The following values are all machine-learning estimates of the named functional's results, rather than calculations or measurements. Some random noise has been added.

We consider one Ta atom in an interstitial position added to the vacancy-dopant cluster C4V in Ge (remark: all defects neutral), for which the surrogate HSE06 binding energy of the added interstitial is 5.6 eV.
According to surrogate HSE06, the total association energy (energy released when the vacancy and all dopants come together, all species neutral) for a monovacancy with two Ga and two As substituted in its first shell in Ge (Fd-3m) equals 4.2 eV.
Estimated binding energy (separated minus paired, all defects neutral) for SiO2 (P3221) containing one Zr atom in an interstitial position and the Se_O substitutional defect as nearest neighbours (surrogate HSE06): 0.1 eV.
With surrogate HSE06, the neutral-pair binding energy for the As_C substitutional defect with the Sb-on-C substitution as its nearest neighbour in 4H-SiC is 0.4 eV.
According to surrogate HSE06, the complex binding energy (sum of the two neutral formation energies minus that of the neutral pair) for one Sc atom in an interstitial position paired with one Cu atom in place of a host Si atom at nearest-neighbour distance in SiGe, ordered as zinc blende (the real alloy is random) equals 2.63 eV.
With the surrogate r2SCAN+rVV10 functional, the work of adhesion (energy per area to part the interface into relaxed surfaces, leaving the impurity where the energy is lower) for Ir(111) deposited over an amount of C equivalent to 1/4 ML on YTaO4(010) (M′-fergusonite structure) (remark: this method failed a lab check: a work of adhesion's change between two substrates) works out to 0.6 J/m².
Modelling substitutional Se on the O site and P on the Mg sublattice in adjacent positions in the MgO lattice with surrogate HSE06, one finds that the pair stabilization energy (energy saved by combining two neutral defects into a neutral complex) is 0.5 eV.
In this work, the neutral-pair binding energy (positive when the pair is more stable than its separate neutral parts) for the nearest-neighbour pair of the Sb_Ge substitutional defect and Ru at an interstitial site in Ge at the surrogate HSE06 level is about 0.42 eV.
The surrogate r2SCAN segregation energy per dopant atom for one Be atom in place of a host Si atom at the interface between amorphous Ga0.7La0.3O1.5 and Si(001) (remark: an idealized interface; a learned potential made the glass) is -1.4 eV.
Turning to the nearest-neighbour pair of Se substituting for O and interstitial Au in MgO (remark: all defects neutral), the surrogate HSE06 pairwise binding energy amounts to 1.07 eV.
